Q: What does ML-r2SCAN+U give for AuNiAlF6 [P-31c] (at 300 K)?
A: The lattice thermal conductivity κ_pure of isotopically pure material is 2.25 W m⁻¹ K⁻¹.

Task: estimate the ML-r²SCAN result for rhombohedral CaSi4C4 [R-3m] (at 300 kelvin).
Answer: lattice thermal conductivity κ_pure of isotopically pure material 67 W m⁻¹ K⁻¹

Task: estimate the ML-r²SCAN result for orthorhombic SrSnN2 [P212121] (at 300 kelvin).
Answer: lattice thermal conductivity κ_pure of isotopically pure material 2.95 W m⁻¹ K⁻¹

Task: estimate the ML-r²SCAN result for hexagonal WB3As5 [P63mc] (temperature: 300).
Answer: directionally averaged lattice thermal conductivity κ_l at 300 K for a monoisotopic composition (Peierls–Boltzmann equation, r2SCAN) 89 W m⁻¹ K⁻¹